A fitted model's guesses.

Calculations on double-layer VNbTe3 with ML-r²SCAN+rVV10 (remark: this method failed a lab check) yield a work of separation of 0.340 J/m².

With ML-r²SCAN, we obtain for Pd6Cu5Bi in P4/mmm, #123 a shear modulus of 43.7 GPa.

Calculations on Hf2V2Zn3 in P6/mmm with ML-HSE06 yield an estimated band gap of 0.00 eV.

Calculations on Sc4PtRu3 in Pmm2, #25 with ML-r²SCAN yield a bulk modulus of 146 GPa.

With ML-r²SCAN, we obtain for a dilute Mn solute in Hf in P63/mmc a heat of solution from its element of 0.42 eV.

With ML-r²SCAN, we obtain for Zn2HfIn in I4/mmm, #139 a shear modulus of 58 GPa.

With ML-r²SCAN, we obtain for Hf3VTi2 in Cmmm, #65 a bulk modulus of 103 GPa.

Calculations on AlBi2Br3O3 in R3m with ML-r²SCAN and r²SCAN+rVV10 yield an electronic permittivity of 5.17.

Calculations on CoAl/BeTe(110) with ML-r²SCAN yield an interface energy of 1.43 J/m².

With ML-r²SCAN, we obtain for Zr9Ta3SiN8 in R3m an estimated band gap of 0.00 eV.

With ML-r²SCAN, we obtain for ReZn3Co4 in I4/mmm, #139 a shear modulus of 84 GPa.

Calculations on TiAl2/O-terminated diamond(111) with ML-r²SCAN yield an interface energy of -5.92 J/m².